Formula  Space group  System  Functional  Remark  Result
MoSCl  F-43m  interstitial H  an ML model of the study of a defect (r2SCAN+rVV10, against HSE06's band edges)  further charges may be stable  defect formation energy at mid-gap under the most favorable growth conditions 2.04 eV
amorphous Zr56Hf19Ta18Sr7 oxide  -  -  ML-r2SCAN+rVV10  a learned potential made the glass  energy of formation from the elements -3.55 eV/atom